AlMgLuO4 (Pnma) by ML-DFT (r2SCAN) => hole effective mass mh* 2.5 m0
KRb3MgBi4 (P21/c) by ML-r2SCAN+rVV10 => hole effective mass mh* 1.8 m0
BaMnV2O8 (P-3) by ML-DFT (r2SCAN) => hole effective mass mh* 4 m0
LaCa2O4Cl (Pbcm) by ML-r2SCAN+U => hole effective mass mh* 2.7 m0